A fitted model's guesses for known or invented materials:

Formula, Space group, System, Functional, Result
Li3ScBi2, P-3m1, -, ML-DFT (r2SCAN), magnetic moment 0.000 μB per atom
VNi3, Cmcm, -, ML-DFT (r2SCAN), imaginary part of the interband dielectric function at 3 eV 25.2
tetragonal KAu2As, I-42d, at 300 kelvin, ML-DFT (r2SCAN), phonon thermal conductivity parallel to c 0.46 W/m-K
tetragonal Cd2GeSiAs4, I-4, -, ML-r²SCAN+rVV10, in-plane electron effective mass m*_ab 0.059 m_0